Formula  Space group  Method  Estimated band gap [eV]
Y₃Al₂VPRh₂  P6̄m2, no. 187  ML-HSE06  0.0
Sr₅Y₂USn₂O₁₆  I4/mmm, no. 139  ML-HSE06  0.6
Hg2UNpTe4  P2/m  ML-HSE06  0.0
Mg4Cd12Te15Se  Cm  ML-HSEsol  1.9
LiMgHgInTe4  I-4  ML-HSE06  1.9
BaAgPuSe3  Cmcm  ML-HSE06  1.6
C8H17N5O2  P-1  ML-HSE06  5.4
Sr₇H₁₂F₂  P6̄, no. 174  ML-HSE06  5.0
CoRuGaGe  F4̄3m, no. 216  ML-HSE06  0.0
CSe₂  I4̄2d, no. 122  ML-HSE06  1.6
BC₂O₄·H₂O  C2/m, no. 12  ML-HSE06  4.6
Cd₃(TaO₄)₂  P2₁/c, no. 14  ML-G0W0 with spin-orbit coupling  4.3
NaLi₄Mg₄Cd₅BeAl₅Te₂₀  P1, no. 1  ML-HSE06  2.8
Ta₃Ti₃Al₄  Pc, no. 7  ML-HSE06  0.0
BiSc₁₂In₁₁N₂₄  Pm, no. 6  ML-HSE06  1.5
La5BiTe4  I4/mmm  ML-HSE06  0.0
CsMn₂TlRh₂F₁₂  P4/mmm, no. 123  ML-HSE06  2.9
RbKMoSe₄  P2₁/m, no. 11  ML-HSE06  1.7
W₂SeS₃  P6₃/mmc, no. 194  ML-HSE06  1.5
Na₂UTiV₂Cu₂Te₁₀  Pm, no. 6  ML-HSE06  0.0
KNa3Br4  Cmmm  ML-HSE06  5.5
K₄PaNb₃O₁₂  Im3̄m, no. 229  ML-HSE06  3.6
Cs₂KMn₃F₁₂  C2/c, no. 15  ML-HSE06  3.6
WSiSe₂O₂  Pm, no. 6  ML-HSE06  1.6